Surrogate-model predictions for real and hypothetical materials:

At the ML-r2SCAN+rVV10 level, a Cu(111) coating on Mo-terminated SrMoO3(001) shows a spacing of 2.36 Å. At the ML-r2SCAN+rVV10 level, a Co(0001) coating on Ni2B(112) shows a spacing of 1.57 Å. According to ML-r2SCAN+rVV10, a Sr(111) coating on HfSi2(111) has a spacing of 2.01 Å. According to ML-r2SCAN+rVV10, K(110) on NiGe(011) (MnP structure) has a spacing of 1.91 Å.